| formula | space group | functional | d ln M/d ln V |
|---|---|---|---|
| Fe3TeI5 | Cm, #8 | ML-r2SCAN+U+rVV10 | 0.11 |
| Cr4PdMn | C2/m, #12 | ML-r2SCAN+rVV10 | 0.94 |
| IrCeSi | P4/nmm, #129 | ML-r2SCAN meta-GGA | 1.21 |
| FeSiTe2S8 | Cmmm, #65 | ML-r2SCAN+U | 0.37 |
| Al2NiGeO6 | P-3m1, #164 | ML-r2SCAN+U | -0.02 |
| MgPd2Ce2 | P-4m2, #115 | ML-r2SCAN meta-GGA | 0.77 |
| Co2RaF6 | P-31m, #162 | ML-r2SCAN+U | 0.01 |
| TiGd4Te5O7 | C2/c, #15 | ML-r2SCAN meta-GGA | 0.00 |
| Pb6Rh3Pd2Eu5Ac4 | Amm2, #38 | ML-r2SCAN meta-GGA | 0.04 |
| Ta2IrPd | P4/mmm | ML-r2SCAN meta-GGA | 4.44 |
| WMo16ZnTa7Hf7 | Cmce, #64 | ML-r2SCAN meta-GGA | 7.37 |
| NbCrH4C5O7 | P21212 | ML-r2SCAN+rVV10 | 0.02 |
| Ni3VCa4Sr4Ge8 | P-4m2, #115 | ML-r2SCAN meta-GGA | 0.99 |
| BaMnAsWO6 | R-3, #148 | ML-r2SCAN+U | 0.09 |
| Ta2CrBa3O9 | C2/m, #12 | ML-r2SCAN+U | 0.20 |
| Pt7Mn3 | P4/mmm, #123 | ML-r2SCAN meta-GGA | 0.45 |